Estimates for ideal, clean interfaces

Task: estimate the estimated r2SCAN+rVV10 result for Au(001) on an Al2O3(0001) (corundum structure) substrate (remark: this method failed a lab check: a work of adhesion's change between two substrates).
Answer: reversible work per unit area to separate the interface into two free surfaces 0.98 J/m^2